Machine-learning estimates, not calculations

P63/mmc MnAs(10-10) on Fdd2 Y3Ge5(001)
functional: ML-predicted r²SCAN+rVV10
W_sep: 1.5 J/m²

Rh₂P(100)/CoPt(100) stack
functional: ML-predicted r²SCAN+rVV10
W_sep: 4.2 J/m²

CaH₂(001)/SrO₂(001) stack
functional: ML-predicted r²SCAN+rVV10
W_sep: 0.6 J/m²

Cmcm Hf3AlN(021) on P21/m In6S7(001)
functional: ML-predicted r²SCAN+rVV10
remark: this method failed a lab check: work of separation
W_sep: 2.5 J/m²